These calculated values have been blurred a little, so none is exact

rock-salt magnesia, (Ti$_{Mg}$ + V$_{Mg}$) complex / approximate hybrid DFT (HSE06) / donor level (0/+1) above E$_v$ 0.28 eV
rutile SnO2 [P42/mnm], Nb on Sn's site next to Zn on Sn's site / approximate hybrid DFT (HSE06) / complex binding energy ((Nb$_{Sn}$–Zn$_{Sn}$)$^{-1}$ formed from Nb$_{Sn}^{+1}$ + Zn$_{Sn}^{-2}$, isolated defects minus complex) 1.55 eV
α-aluminium oxide [R-3c], (Hf$_{Al}$ + La$_{Al}$) complex / approximate hybrid DFT (HSE06) (remark: Hf_Al–La_Al(+3) may not be converged) / triple donor level (+2/+3) above E$_v$ 0.26 eV
rhombohedral lanthanum aluminum oxide, (F$_{O}$ + V$_{La}$) complex / approximate hybrid DFT (HSE06) / donor level (0/+1) above E$_v$ 0.11 eV
diamond cubic silicon, (Ge$_{Si}$ + V$_{Si}$) complex / approximate hybrid DFT (HSE06) (remark: the host may rearrange around Ge_Si–v_Si(-2); the host may rearrange around v_Si(-2)) / complex binding energy (Fermi level at the conduction band minimum, isolated defects minus complex) 0.25 eV
monoclinic HfO2 [P21/c], Ca on Hf's site next to W on Hf's site / approximate hybrid DFT (HSE06) / complex binding energy ((Ca$_{Hf}$–W$_{Hf}$)$^{0}$ formed from Ca$_{Hf}^{-2}$ + W$_{Hf}^{+2}$, isolated defects minus complex) 1.81 eV
4H-silicon carbide [P6$_3$mc], (Ga$_{Si}$ + Ga$_{Si}$) complex / approximate hybrid DFT (HSE06) / complex binding energy ((Ga$_{Si}$–Ga$_{Si}$)$^{0}$ formed from Ga$_{Si}^{0}$ + Ga$_{Si}^{0}$, isolated defects minus complex) 0 eV
HZO [Pc], (La$_{Hf}$ + Ti$_{Hf}$) complex, an ordered alloy / approximate hybrid DFT (HSE06) (remark: the host may rearrange around La_Hf–Ti_Hf(+1); the host may rearrange around La_Hf–Ti_Hf(+2)) / double donor level (+1/+2) above E$_v$ 1.08 eV
zirconium oxide [P2$_1$/c], migration of the Sc$_{Zr}$–V$_{Zr}$ pair, monoclinic, 5- charge state / approximate hybrid DFT (HSE06) (remark: The guest and the vacancy have formal charges of one sign, so they may repel, and be kept together only by the definition) / migration barrier along [0 0 1] 2.37 eV
2H-tungsten diselenide [P6$_3$/mmc], (O$_{Se}$ + V$_{Se}$) complex / approximate hybrid DFT (HSE06) / complex binding energy (Fermi level at the valence band maximum, isolated defects minus complex) 0 eV
hexagonal gallium(III) nitride, (C$_{N}$ + F$_{N}$) complex / approximate hybrid DFT (HSE06) / complex binding energy ((C$_{N}$–F$_{N}$)$^{+1}$ formed from C$_{N}^{-1}$ + F$_{N}^{+2}$, isolated defects minus complex) 1.51 eV
dicopper oxide [Pn-3m], Mo$_{i}$ migration, cuprite, 2+ charge state / approximate hybrid DFT (HSE06) (remark: The search reached its limit of time before it had tried every likely hop, so a lower path is likelier than usual) / ΔE$_m$ for 3D migration 0.85 eV
2H-aluminum nitride, (Ga$_{Al}$ + Zr$_{Al}$) complex / approximate hybrid DFT (HSE06) / complex binding energy ((Ga$_{Al}$–Zr$_{Al}$)$^{-1}$ formed from Ga$_{Al}^{0}$ + Zr$_{Al}^{-1}$, isolated defects minus complex) -0.2 eV
beta-silicon nitride, (Hf$_{Si}$ + O$_{N}$) complex / approximate hybrid DFT (HSE06) / complex binding energy ((Hf$_{Si}$–O$_{N}$)$^{+1}$ formed from Hf$_{Si}^{0}$ + O$_{N}^{+1}$, isolated defects minus complex) 0.52 eV
sphalerite (zinc(II) sulfide), (Ag$_{Zn}$ + V$_{Zn}$) complex / approximate hybrid DFT (HSE06) (remark: Ag_Zn–v_Zn can rearrange into a lower defect) / complex binding energy ((Ag$_{Zn}$–V$_{Zn}$)$^{-3}$ formed from Ag$_{Zn}^{-1}$ + V$_{Zn}^{-2}$, isolated defects minus complex) -0.95 eV
CuAu-I ordered As$_2$GaIn, (Zn$_{Ga}$ + V$_{Ga}$) complex, an ordered alloy / approximate hybrid DFT (HSE06) (remark: Zn_Ga–v_Ga(-1) can rearrange into a lower defect; Zn_Ga–v_Ga can rearrange into a lower defect; v_Ga can rearrange into a lower defect) / complex binding energy ((Zn$_{Ga}$–V$_{Ga}$)$^{-1}$ formed from Zn$_{Ga}^{-1}$ + V$_{Ga}^{-1}$ + h⁺, isolated defects minus complex) 0.26 eV
ZnTe [F-43m], C migration by the interstitial mechanism, zinc-blende, charge -2 / approximate hybrid DFT (HSE06) / ΔE$_m$ for 3D migration 0.9 eV
2H-molybdenum(IV) sulfide, (O$_{S}$ + Ti$_{Mo}$) complex / approximate hybrid DFT (HSE06) / double acceptor level (-2/-1) below E$_c$ 0.69 eV
HfSiO4 [I41/amd], Si on Hf's site next to a vacancy of O / approximate hybrid DFT (HSE06) / complex binding energy (Fermi level in the middle of the gap, isolated defects minus complex) 0.85 eV
zinc-blende gallium(III) phosphide [F-43m], (Si$_{Ga}$ + Zn$_{Ga}$) complex / approximate hybrid DFT (HSE06) / complex binding energy ((Si$_{Ga}$–Zn$_{Ga}$)$^{0}$ formed from Si$_{Ga}^{+1}$ + Zn$_{Ga}^{-1}$, isolated defects minus complex) 0.81 eV
zinc(II) selenide [F-43m], Mg$_{i}$ migration, zinc-blende, 2+ charge state / approximate DFT (r2SCAN) / ΔE$_m$ for 3D migration 0.67 eV
ZrSiO4 [I41/amd], La on Zr's site next to La on Zr's site / approximate hybrid DFT (HSE06) / complex binding energy ((La$_{Zr}$–La$_{Zr}$)$^{-1}$ formed from La$_{Zr}^{-1}$ + La$_{Zr}^{0}$, isolated defects minus complex) -0.2 eV
gallium(III) arsenide [F-43m], migration of the Y$_{Ga}$–V$_{Ga}$ pair, zinc-blende, 3- charge state / approximate hybrid DFT (HSE06) / ΔE$_m$ for 3D migration 2.56 eV
fluorite calcium fluoride, (F$_{i}$ + F$_{i}$) complex / approximate hybrid DFT (HSE06) / complex binding energy ((F$_{i}$–F$_{i}$)$^{-1}$ formed from F$_{i}^{-1}$ + F$_{i}^{0}$, isolated defects minus complex) -0.34 eV
h-boron nitride [P6$_3$/mmc], (B$_{N}$ + C$_{N}$) complex / approximate hybrid DFT (HSE06) / complex binding energy ((B$_{N}$–C$_{N}$)$^{-2}$ formed from B$_{N}^{-1}$ + C$_{N}^{-1}$, isolated defects minus complex) -0.89 eV
alpha-quartz SiO2 [P3221], N on O's site next to interstitial H / approximate hybrid DFT (HSE06) (remark: N_O–H_i(-2) is lower with its parts further apart) / complex binding energy ((N$_{O}$–H$_{i}$)$^{-2}$ formed from N$_{O}^{-1}$ + H$_{i}^{-1}$, isolated defects minus complex) -0.95 eV
β-Ga2O3 [C2/m], C on O's site next to In on Ga's site / approximate hybrid DFT (HSE06) (remark: the host may rearrange around C_O–In_Ga(+2)) / transition level (0/+2) above E$_v$ 2.04 eV
C [Fd-3m], Mg on C's site next to Sn on C's site / approximate hybrid DFT (HSE06) / complex binding energy ((Mg$_{C}$–Sn$_{C}$)$^{+1}$ formed from Mg$_{C}^{+1}$ + Sn$_{C}^{0}$, isolated defects minus complex) 5.23 eV
nickel disilicide [Fm-3m], H$_{i}$ migration, fluorite-type / approximate DFT (r2SCAN) (remark: The final single points moved r2SCAN's barrier by +0.24 eV, so it depends on the k-points, or on which electronic state a run finds) / ΔE$_m$ for 3D migration 0.26 eV
quartz-type germanium oxide, (Si$_{Ge}$ + Y$_{Ge}$) complex / approximate hybrid DFT (HSE06) (remark: Si_Ge–Y_Ge can rearrange into a lower defect; the host may rearrange around Si_Ge–Y_Ge(+2); Y_Ge can rearrange into a lower defect; the host may rearrange around Y_Ge(+2); a lower state of Y_Ge(+2) may be missing) / complex binding energy (Fermi level at the host's own trapped hole's level, isolated defects minus complex) -0.1 eV
yttrium aluminum garnet [Ia-3d], As$_{i}$ migration, garnet, 3+ charge state / approximate hybrid DFT (HSE06) / migration barrier along [1 1 1] 0.56 eV